{"compound": "AlN(0001)/Ni2Ge interface", "method": "ML-DFT (r2SCAN)", "interface energy [J/m²]": 2.2}
{"compound": "Si(111)/PdTe interface, with Te segregated at the interface", "method": "ML-r2SCAN with HSE06 band edges", "remark": "this method failed a lab check", "electron barrier [eV]": 0.4}
{"compound": "a-Si–Zn–Sn–O (17.7 at.% Si, 13.2 at.% Zn, 6.8 at.% Sn and 62.3 at.% O)", "method": "ML-r2SCAN+rVV10", "remark": "a learned potential made the glass", "density [g/cm³]": 4.0}
{"compound": "C22H22O4", "space_group": "No. 2", "system": "point defect V_H", "method": "ML-r2SCAN with HSE06 band edges", "remark": "further charges may be stable", "transition level above valence band (0/-1) [eV]": 2.9}
{"compound": "Cd3MgB8O16", "space_group": "No. 129", "method": "ML-DFT (r2SCAN)", "electronic permittivity": 3.2}
{"compound": "NaCl-type NaI(100)/rhombohedral Cs2O(0001) interface", "method": "ML-r2SCAN+rVV10 with HSE06 band edges", "valence offset (film less substrate) [eV]": -3.6}
{"compound": "PtS2 monolayer/CuZn(110) interface", "method": "ML-r2SCAN+rVV10 with HSE06 band edges", "remark": "this method failed a lab check", "electron barrier [eV]": 1.0}
{"compound": "ScPdAl5", "space_group": "No. 123", "method": "ML-DFT (r2SCAN)", "energy of formation [eV/atom]": -0.6}
{"compound": "ordered Al0.4Ga0.6H3", "space_group": "No. 111", "method": "ML-r2SCAN+U+rVV10", "predicted band gap [eV]": 4.4}
{"compound": "barium hydroxychloride", "space_group": "No. 62", "method": "ML-hybrid DFT (HSE06)", "electronic permittivity": 2.8}
{"compound": "Bi2Ni2O5", "space_group": "No. 15", "method": "ML-r2SCAN+U", "hole mass [m_e]": 2.6}
{"compound": "GaTe monolayer/Zn(0001) interface", "method": "ML-r2SCAN+rVV10", "unrelaxed work of separation [J/m²]": 0.4}
{"compound": "Zn0.5Cd0.5Se0.125Te0.875/In0.1875Al0.8125Sb on In0.125Al0.875Sb(110)", "method": "ML-HSE06 + spin-orbit coupling", "remark": "this method failed a lab check", "electron barrier from the first layer into the second [eV]": 0.5}
{"compound": "InAs0.1875P0.3125Sb0.5/InAs0.6875P0.3125 on InP(110)", "method": "ML-HSE06 + spin-orbit coupling", "remark": "this method failed a lab check", "electron barrier from the first layer into the second [eV]": -0.2}
{"compound": "MgSi2O5(-121) slab", "space_group": "No. 2", "system": "from the bulk band edges", "method": "ML-hybrid DFT (HSE06)", "ionization energy [eV]": 8.7}
{"compound": "CsBaTlTe2", "space_group": "No. 164", "method": "ML-r2SCAN+rVV10", "remark": "without LO-TO splitting", "top optical phonon [cm-1]": 115}
{"compound": "AgAlGe2O6(010) slab", "space_group": "No. 15", "method": "ML-DFT (r2SCAN)", "ionization energy [eV]": 6.6}
{"compound": "barium triselenide", "space_group": "No. 113", "method": "ML-PBE0", "predicted band gap [eV]": 2.5}
{"compound": "SrNiF4", "space_group": "No. 36", "method": "ML-PBEsol+U", "static permittivity": 10}
{"compound": "K3NbSe4", "space_group": "Pnma", "method": "ML-r2SCAN+rVV10", "mean electron mass [m_e]": 2.1}
{"compound": "indium hydroxide", "space_group": "No. 148", "system": "neutral point defect V_O, O-rich limit", "method": "ML-DFT (r2SCAN)", "defect formation energy [eV]": 3.9}
{"compound": "ordered Mg0.75Hg0.25S", "space_group": "No. 156", "method": "ML-DFT (r2SCAN)", "shear modulus [GPa]": 19}
{"compound": "a-Ga–K–O (36.4 at.% Ga, 5.9 at.% K and 57.6 at.% O)", "method": "ML-r2SCAN with HSE06's shift", "remark": "a learned potential made the glass; this method failed a lab check", "predicted Tauc gap [eV]": 3.4}
{"compound": "Zr5Sb3", "space_group": "No. 129", "method": "ML-DFT (PBEsol)", "phonon-limited resistivity at 300 K [μΩ cm]": 61}